Estimates, from a fitted model

SrHo3Ag4P5's ML-estimated electronic dielectric constant is 16.